Estimates, from a fitted model

Each compound, then its ML-estimated incompressibility [GPa]
AlSi2Fe2Ni8 189
Hf2Yb2O7 187
AuRh3Sr2 110
Ti0.72V0.28 109
Co2MgGd 71
FeBr3O9 33.0
Ba0.92Sb8.1Ni4Sn3.9 80
Ga2Be3Si6O18 173
GdCo6 [Pm-3m] 134
VSnHO3 [No. 9] 46.6
Heusler Fe2VGe 192
P4PbO11 47.5
TmNbO4 177
Sm0.99Y0.01 [No. 166] 37.8
Sr2MoReO6 179
In2Ge2Se7 28.8